Surrogate-model predictions

When Y on the Hf sublattice and the Na_i defect side by side in polar orthorhombic HfO2 [Pca21] is calculated with ML-estimated HSE06, the energy released by the reaction Y_Hf(-1) + Na_i(-1) → Y_Hf–Na_i(-2) is 0.15 eV.

We ran ML-predicted HSE06 on As on the Si site paired with a Si vacancy with charge 0 in 4H-SiC and found that its migration enthalpy is 5.01 eV.

We ran surrogate HSE06 on the 1NN complex of Al on the Mo sublattice with the H_i defect in bulk 2H-MoS2 and found that its binding energy (attraction positive) for Al_Mo(-1) + H_i(+1) → Al_Mo–H_i(0) is 0.84 eV.

We ran estimated HSE06 on the 1NN complex of F on the O sublattice with substitutional Zr on the La site in hexagonal La2O3 (remark: shallow levels aren't counted) and found that its 0/-2 thermodynamic level (from VBM) is 5.03 eV.